According to ML-r2SCAN, cubic Mn8Ga3Cu3SbPt [P-43m] has a cohesive energy per atom with spin-orbit coupling (SOC) of 3.55 eV/atom.